ML-r2SCAN predicts that Cu4Sn(121) surface [#87] has an E_ads(H) from r2SCAN of -0.34 eV.

ML-HSE06 predicts that BaPa2O6 [#162] has an estimated band-gap energy of 5.26 eV.

ML-DD-r²SCANH with spin-orbit coupling predicts that TiTmSe3 [#63] (remark: 4f levels left out) has an estimated band-gap energy of 0.91 eV.

ML-r²SCAN+rVV10 gives a film of VN(100) on Ba2NF(10-14) (remark: this method failed a lab check) a separation work of 1.31 J/m².

ML-r²SCAN+rVV10 with HSE06 band edges gives monolayer BiOCl/Au(100) (remark: this method failed a lab check) an n-SBH of 0.00 eV.

ML-r²SCAN+rVV10 predicts that K2MnAs6O11 [#138] (remark: without LO-TO splitting) has a highest-frequency Γ mode without LO–TO splitting of 850 cm⁻¹.

an ML model of a dielectric-dependent hybrid + SOC gives the interface of Ba0.5Pb0.5HfO3 with KTa0.25Sb0.75O3, (001) orientation, at the in-plane lattice constant of Sr0.5Pb0.5HfO3 (remark: this method failed a lab check) a valence band offset Ev(Ba0.5Pb0.5HfO3) − Ev(KTa0.25Sb0.75O3) of 0.80 eV.

ML-PBEsol gives BiSn2 [#140] a K0 of 54 GPa.